Properties predicted by machine learning for real and hypothetical materials

We ran ML-r2SCAN+U on Fe3Si4O12 (P-1, No. 2) (calculated at 300 K) and found that its lattice thermal conductivity without isotope scattering is 3.9 W m⁻¹ K⁻¹.
When Mo2Th3HfLa2O16 (I-4, No. 82) (temperature: 300) is calculated with ML-r2SCAN, the r2SCAN-BTE orientationally averaged lattice thermal conductivity at 300 K in the isotopically pure limit is 3.15 W m⁻¹ K⁻¹.